Estimated by a model fitted to DFT

ML-predicted r2SCAN+rVV10 run on tetragonal TiGa3 (001) on an orthorhombic SrBi2Ta2O9 (100) substrate (remark: this method failed a lab check: work of separation) finished: work of interfacial separation = 2.68 J m-2
ML-predicted r2SCAN+rVV10 run on rock-salt TbN (100) on a cubic Rb2O (110) substrate finished: work of interfacial separation = 0.8 J m-2
ML-predicted r2SCAN+rVV10 run on Fddd RuAl2(101) on Fm-3m SrO(100) finished: work of interfacial separation = 0.99 J m-2
ML-predicted r2SCAN+rVV10 run on hexagonal Ti5Si3 (0001) on a rhombohedral NaTmS2 (0001) substrate (remark: this method failed a lab check: work of separation) finished: work of interfacial separation = 1.52 J m-2
ML-predicted r2SCAN+rVV10 run on F-43m BAs(110) on F-43m SiC(110) finished: work of interfacial separation = 2.36 J m-2
ML-predicted r2SCAN+rVV10 run on hexagonal PdTe (10-10) on a WC-type MoP (10-11) substrate finished: work of interfacial separation = 1.98 J m-2
ML-predicted r2SCAN+rVV10 run on cation-ordered rock-salt Li3NbO4 (110) on a tetragonal ZnSnP2 (110) substrate finished: work of interfacial separation = 0.66 J m-2
ML-predicted r2SCAN+rVV10 run on orthorhombic CuTe (001) on a monoclinic NbTe2 (20-1) substrate finished: work of interfacial separation = 0.29 J m-2
ML-predicted r2SCAN+rVV10 run on tetragonal Cr5B3 (112) on a cubic AuZn (100) substrate finished: work of interfacial separation = 3.66 J m-2
ML-predicted r2SCAN+rVV10 run on hexagonal AuSn (0001) on a hexagonal Si3N4 (0001) substrate (remark: this method failed a lab check: work of separation) finished: work of interfacial separation = 2.05 J m-2
ML-predicted r2SCAN+rVV10 run on γ′-Cu3Al (100) on a fergusonite GdNbO4 (22-1) substrate (remark: this method failed a lab check: work of separation) finished: work of interfacial separation = 1.21 J m-2
ML-predicted r2SCAN+rVV10 run on hexagonal CuScO2 (10-10) on a cubic SrS (100) substrate finished: work of interfacial separation = 0.49 J m-2
ML-predicted r2SCAN+rVV10 run on Pm-3m HoMg(110) on P42/mnm TiO2(110) (remark: this method failed a lab check: work of separation) finished: work of interfacial separation = 2.87 J m-2
ML-predicted r2SCAN+rVV10 run on 1T-PtTe2 (0001) on a kagome CoSn (0001) substrate finished: work of interfacial separation = 1.47 J m-2
ML-predicted r2SCAN+rVV10 run on zinc-blende ZnTe (110) on an orthorhombic FeSe2 (101) substrate finished: work of interfacial separation = 0.27 J m-2
ML-predicted r2SCAN+rVV10 run on MAX-phase Ti2AlN (0001) on a chalcopyrite CuInTe2 (110) substrate (remark: this method failed a lab check: work of separation) finished: work of interfacial separation = 2.62 J m-2